Rough figures, taken from calculations and perturbed at random

With approximate HSE06 hybrid DFT, we obtain for the V(Ga)-V(O) associate in β-gallia (remark: v_Ga–v_O can rearrange into a lower defect; the host may rearrange around v_Ga(-2); v_Ga can rearrange into a lower defect) a binding energy (positive if they attract) (v_Ga(-2) + v_O(+2) → v_Ga–v_O(0)) of 3.07 eV.
With approximate HSE06 hybrid DFT, we obtain for the As(Te)-V(Cd) associate in CdTe (cadmium telluride) (remark: As_Te–v_Cd can rearrange into a lower defect) a binding energy (positive if they attract) (Fermi level at the conduction band's bottom) of -0.7 eV.
With approximate HSE06 hybrid DFT, we obtain for the Ga(Zr)-Nb(Zr) associate in baddeleyite (zirconium oxide) (remark: the host may rearrange around Ga_Zr–Nb_Zr(+2); the host may rearrange around Ga_Zr(+1)) a binding energy (positive if they attract) (Ga_Zr(+1) + Nb_Zr(+1) → Ga_Zr–Nb_Zr(+2)) of -0.11 eV.
Calculations on the N(C)-O(C) associate in 4H-silicon carbide with approximate HSE06 hybrid DFT yield a binding energy (positive if they attract) (between neutral defects) of 0.53 eV.
With approximate HSE06 hybrid DFT, we obtain for the Si(As)-V(As) associate in zinc-blende boron arsenide (remark: Si_As–v_As(-2) can rearrange into a lower defect; v_As(-1) can rearrange into a lower defect) a binding energy (positive if they attract) (Si_As(-1) + v_As(-1) → Si_As–v_As(-2)) of -0.4 eV.
Calculations on Pd on Si's site next to interstitial H in diamond cubic Si in Fd-3m with approximate HSE06 hybrid DFT yield a binding energy (positive if they attract) (Pd_Si(0) + H_i(-1) → Pd_Si–H_i(-1)) of 1.41 eV.
With approximate HSE06 hybrid DFT, we obtain for the P(Si)-Sn(Si) associate in low quartz (silicon dioxide) a binding energy (positive if they attract) (P_Si(+1) + Sn_Si(0) → P_Si–Sn_Si(+1)) of 0.46 eV.
With approximate HSE06 hybrid DFT, we obtain for the Cd(Ga)-In(Ga) associate in GaN (gallium(III) nitride) a binding energy (positive if they attract) (Cd_Ga(-1) + In_Ga(0) → Cd_Ga–In_Ga(-1)) of 0.26 eV.
Calculations on N on O's site next to interstitial Cu in alpha-Al2O3 in R-3c with approximate HSE06 hybrid DFT (remark: N_O–Cu_i(+5) may not be converged; N_O(+4) may not be converged) yield a binding energy (positive if they attract) (Fermi level at the valence band's top) of -3.01 eV.
With approximate HSE06 hybrid DFT, we obtain for the Al(In)-Si(In) associate in bixbyite indium sesquioxide in Ia-3, cubic (remark: the host may rearrange around Al_In–Si_In(+3)) a binding energy (positive if they attract) (Fermi level at the host's own trapped hole's level) of 0.87 eV.
With approximate HSE06 hybrid DFT, we obtain for the Hf(In)-V(Ga) associate in InGaZnO4 (IGZO) in P2/m, monoclinic (an ordered alloy) (remark: Hf_In–v_Ga can rearrange into a lower defect; v_Ga(-2) can rearrange into a lower defect; v_Ga can rearrange into a lower defect) a binding energy (positive if they attract) (Hf_In(+1) + v_Ga(-2) → Hf_In–v_Ga(-1)) of 0.86 eV.
Calculations on Ti on Hf's site next to a vacancy of O in HfO2 in Pca21 with approximate HSE06 hybrid DFT yield a binding energy (positive if they attract) (Ti_Hf(-1) + v_O(+2) → Ti_Hf–v_O(+1)) of 1.62 eV.
With approximate HSE06 hybrid DFT, we obtain for the Ga(Al)-Si(Al) associate in AlN (aluminum nitride) a binding energy (positive if they attract) (Ga_Al(0) + Si_Al(-1) → Ga_Al–Si_Al(-1)) of 0.51 eV.
With approximate HSE06 hybrid DFT, we obtain for the C(Ge)-V(Ge) associate in Ge (germanium) a binding energy (positive if they attract) (between neutral defects) of 0.27 eV.
With approximate HSE06 hybrid DFT, we obtain for the N(O)-V(O) associate in sinoite (disilicon dinitride oxide) a binding energy (positive if they attract) (N_O(-1) + v_O(-1) → N_O–v_O(-2)) of -0.62 eV.
Calculations on the Ga(Mg)-Sc(Mg) associate in MgO (magnesia) with approximate HSE06 hybrid DFT yield a binding energy (positive if they attract) (Ga_Mg(+1) + Sc_Mg(+1) → Ga_Mg–Sc_Mg(+2)) of -0.13 eV.